Surrogate-model predictions

monoclinic HfO2, Na interstitial and In at a site normally held by Hf side by side by ML-HSE06 (remark: shallow levels aren't counted) -> transition level below conduction band (+1/0) 5.36 eV
beta-SiC, Au replacing a C atom beside an Al_Si substitution by surrogate HSE06 -> stabilization energy of the pair in Al_Si(-1) + Au_C(+1) → Al_Si–Au_C(0) 1.26 eV